Surrogate-model predictions

{"formula": "YbIn (110) [Pm-3m]/LaMg3 (110) [Fm-3m] interface", "xc": "ML-estimated r2SCAN+rVV10", "work of separation W_sep [J/m2]": 2.03}
{"formula": "Be (0001)/Al-terminated 211 MAX-type V2AlC (0001) stack", "xc": "ML-estimated r2SCAN+rVV10", "remark": "this method has passed no lab check, and failed one on pairs that react", "work of separation W_sep [J/m2]": 2.58}
{"formula": "P4/nmm TaMoN(001) on Fm-3m LiBr(100)", "xc": "ML-estimated r2SCAN+rVV10", "remark": "this method failed a lab check: work of separation", "work of separation W_sep [J/m2]": 0.53}
{"formula": "YB4 (110) [P4/mbm]/SrMg (100) [Pm-3m] interface", "xc": "ML-estimated r2SCAN+rVV10", "work of separation W_sep [J/m2]": 2.72}
{"formula": "Ti2GaN (0001) [P63/mmc]/CaAl4O7 (100) [C2/c] interface", "xc": "ML-estimated r2SCAN+rVV10", "remark": "this method failed a lab check: work of separation", "work of separation W_sep [J/m2]": 2.16}
{"formula": "VN (100) [Fm-3m]/NbN (100) [Fm-3m] interface", "xc": "ML-estimated r2SCAN+rVV10", "work of separation W_sep [J/m2]": 1.54}
{"formula": "NbIr3 (111) [Pm-3m]/LaCrO3 (110) [Pnma] interface", "xc": "ML-estimated r2SCAN+rVV10", "remark": "this method failed a lab check: work of separation", "work of separation W_sep [J/m2]": 2.1}
{"formula": "Co2MnAl (110) [Fm-3m]/Cr5B3 (001) [I4/mcm] interface", "xc": "ML-estimated r2SCAN+rVV10", "work of separation W_sep [J/m2]": 5.21}
{"formula": "Os (0001)/tugarinovite-type MoO2 (−101) stack", "xc": "ML-estimated r2SCAN+rVV10", "remark": "this method has passed no lab check, and failed one on pairs that react", "work of separation W_sep [J/m2]": 1.58}
{"formula": "AgMg (110)/anti-CdI2-type Nb2C (01−11) stack", "xc": "ML-estimated r2SCAN+rVV10", "remark": "this method has passed no lab check, and failed one on pairs that react", "work of separation W_sep [J/m2]": 2.32}
{"formula": "Co (10-10) [P63/mmc]/SrO (100) [Fm-3m] interface", "xc": "ML-estimated r2SCAN+rVV10", "remark": "this method failed a lab check: work of separation", "work of separation W_sep [J/m2]": 0.85}
{"formula": "LiCoO2 (0001) [R-3m]/SiSe2 (100) [Ibam] interface", "xc": "ML-estimated r2SCAN+rVV10", "work of separation W_sep [J/m2]": 0.24}
{"formula": "Cmcm Sr2Ta2O7(010) on Pnma YScO3(001)", "xc": "ML-estimated r2SCAN+rVV10", "work of separation W_sep [J/m2]": 1.42}
{"formula": "NbTe2 (10-1) [C2/m]/Nb3Sn (100) [Pm-3n] interface", "xc": "ML-estimated r2SCAN+rVV10", "work of separation W_sep [J/m2]": 1.79}
{"formula": "R-3m As(0001) on Fm-3m Al(110)", "xc": "ML-estimated r2SCAN+rVV10", "work of separation W_sep [J/m2]": 0.75}
{"formula": "P-3m1 Ti2O(0001) on P2/c ScTaO4(010)", "xc": "ML-estimated r2SCAN+rVV10", "remark": "this method failed a lab check: work of separation", "work of separation W_sep [J/m2]": 2.48}
{"formula": "Cmcm SnSe(111) on R-3 BaSnF6(01-12)", "xc": "ML-estimated r2SCAN+rVV10", "work of separation W_sep [J/m2]": 0.35}
{"formula": "Ru (0001) [P63/mmc]/OsAs2 (010) [Pnnm] interface", "xc": "ML-estimated r2SCAN+rVV10", "remark": "this method failed a lab check: work of separation", "work of separation W_sep [J/m2]": 3.22}
{"formula": "VB2 (10-11) [P6/mmm]/NaLuS2 (10-14) [R-3m] interface", "xc": "ML-estimated r2SCAN+rVV10", "remark": "this method failed a lab check: work of separation", "work of separation W_sep [J/m2]": 0.91}
{"formula": "Y3Ge5 (001) [Fdd2]/ZnCl2 (010) [Pna21] interface", "xc": "ML-estimated r2SCAN+rVV10", "remark": "this method failed a lab check: work of separation", "work of separation W_sep [J/m2]": 0.67}
{"formula": "Immm Nb3B4(001) on Cmcm NiB(010)", "xc": "ML-estimated r2SCAN+rVV10", "work of separation W_sep [J/m2]": 4.26}
{"formula": "NiSb (10-10) [P63/mmc]/Ag (110) [Fm-3m] interface", "xc": "ML-estimated r2SCAN+rVV10", "work of separation W_sep [J/m2]": 1.74}
{"formula": "I41md NbAs(001) on P63/mmc Nb2GaC(0001)", "xc": "ML-estimated r2SCAN+rVV10", "work of separation W_sep [J/m2]": 4.57}
{"formula": "Pd (001)/Ta-terminated ε-Fe2N-type Ta2N (10−11) stack", "xc": "ML-estimated r2SCAN+rVV10", "remark": "this method has passed no lab check, and failed one on pairs that react", "work of separation W_sep [J/m2]": 5.33}
{"formula": "I4/mmm WSi2(101) on P63/mmc MoSe2(0001)", "xc": "ML-estimated r2SCAN+rVV10", "remark": "this method failed a lab check: work of separation", "work of separation W_sep [J/m2]": 0.36}
{"formula": "Sr (111)/rock salt-type ZrN (001) stack", "xc": "ML-estimated r2SCAN+rVV10", "remark": "this method has passed no lab check, and failed one on pairs that react", "work of separation W_sep [J/m2]": 1}
{"formula": "TmTl (100) [Pm-3m]/BaZnF4 (110) [Cmc21] interface", "xc": "ML-estimated r2SCAN+rVV10", "remark": "this method failed a lab check: work of separation", "work of separation W_sep [J/m2]": 2.57}
{"formula": "Pt3Ge (211) [I4/mcm]/Mg (10-10) [P63/mmc] interface", "xc": "ML-estimated r2SCAN+rVV10", "work of separation W_sep [J/m2]": 3.23}
{"formula": "SrTl (110) [Pm-3m]/RuGe (110) [P213] interface", "xc": "ML-estimated r2SCAN+rVV10", "remark": "this method failed a lab check: work of separation", "work of separation W_sep [J/m2]": 1.98}
{"formula": "Ni2Si (101) [Pnma]/RbNdSe2 (0001) [R-3m] interface", "xc": "ML-estimated r2SCAN+rVV10", "remark": "this method failed a lab check: work of separation", "work of separation W_sep [J/m2]": 0.5}
{"formula": "ScNi2 (111) [Fd-3m]/Pd (111) [Fm-3m] interface", "xc": "ML-estimated r2SCAN+rVV10", "work of separation W_sep [J/m2]": 4.79}
{"formula": "R-3m CdCl2(0001) on R-3c AlF3(11-20)", "xc": "ML-estimated r2SCAN+rVV10", "work of separation W_sep [J/m2]": 0.14}